Surrogate-model predictions

ML-predicted r²SCAN+rVV10 gives a film of TaN(10-11) [P-62m] on CaZnF<sub>4</sub>(001) (remark: this method failed a lab check: work of separation) an ideal work of separation of 1.5 J m⁻².
ML-predicted r²SCAN+rVV10 predicts that Fm-3m Co2FeAl(111) on P63/mmc PtSb(10-11) has an ideal work of separation of 3.27 J m⁻².
ML-predicted r²SCAN+rVV10 gives Ti(0001) on TaN-ended TaN(11−21) (ε-TaN structure) (remark: this method has passed no lab check, and failed one on pairs that react) an ideal work of separation of 4.34 J m⁻².
ML-predicted r²SCAN+rVV10 predicts that a film of cubic HfO<sub>2</sub>(110) on SrZn<sub>2</sub>As<sub>2</sub>(0001) has an ideal work of separation of 1.19 J m⁻².